Estimated by a model fitted to DFT

Bi$_{2}$Te$_{2}$Se(0001) on hexagonal CdS(0001)B by ML-estimated r2SCAN+rVV10 => work of separation 0.39 J/m²
LuPd(110) on PrH$_{2}$(111) by ML-estimated r2SCAN+rVV10 => work of separation 1.54 J/m²
Cu$_{15}$Si$_{4}$(110) on CrSBr(001) by ML-estimated r2SCAN+rVV10 (remark: this method failed a lab check: work of separation) => work of separation 0.44 J/m²
P63/mmc Cd(0001) on Cmcm HfTe5(021) by ML-estimated r2SCAN+rVV10 => work of separation 0.4 J/m²